Surrogate-model predictions:

We ran ML-r2SCAN meta-GGA on monoclinic Au4CdLa2P7Pd5 (space group Pm) and found that its cohesive energy including spin-orbit coupling is 4.2 eV/atom.
When the point defect Va_Na in cubic Na7PS6 (space group P213) (in the growth limit that most favours this defect) is calculated with ML-r²SCAN with HSE06 band edges (remark: further charges may be stable), the E_f(q = 0, EF = E_VBM) is 1.0 eV.